# Estimates from a network trained on simulations for known or invented materials (not first-principles results)

We ran ML-r²SCAN+rVV10 shifted to the HSE06 gap on Sr$_{4}$AsS$_{2}$Cl (I4/mmm, no. 139) and found that its photon energy at which the direct absorption coefficient reaches 10 μm⁻¹ is 2.86 eV. We ran ML-r²SCAN+rVV10 shifted to the HSE06 gap on C$_{24}$H$_{20}$SrN$_{10}$O$_{2}$ (P-1, no. 2) and found that its photon energy at which the direct absorption coefficient reaches 10 μm⁻¹ is 4.07 eV. We ran ML-r²SCAN shifted to the HSE06 gap + spin-orbit coupling on IrSe6Br3 (R-3c) and found that its photon energy at which the direct absorption coefficient reaches 10 μm⁻¹ is 2.21 eV. We ran ML-r²SCAN+rVV10 shifted to the HSE06 gap on Ba4Th3P6Se3S24 (P42/mbc) and found that its photon energy at which the direct absorption coefficient reaches 10 μm⁻¹ is 3.63 eV. We ran ML-r²SCAN shifted to the HSE06 gap on Hf$_{3}$Pd$_{4}$Bi$_{4}$ (I-42m, no. 121) and found that its photon energy at which the direct absorption coefficient reaches 10 μm⁻¹ is 1.32 eV. We ran ML-r²SCAN+rVV10 shifted to the HSE06 gap on Zn$_{11}$H$_{12}$Cl$_{2}$N$_{2}$S$_{2}$ (Fdd2, no. 43) and found that its photon energy at which the direct absorption coefficient reaches 10 μm⁻¹ is 4.47 eV. When Li$_{2}$UTiAg$_{2}$Te$_{6}$ (Cmcm, no. 63) is calculated with ML-r²SCAN shifted to the HSE06 gap, the photon energy at which the direct absorption coefficient reaches 10 μm⁻¹ is 1.50 eV. When aluminium triazide (R-3, no. 148) is calculated with ML-r²SCAN shifted to the HSE06 gap, the photon energy at which the direct absorption coefficient reaches 10 μm⁻¹ is 5.61 eV.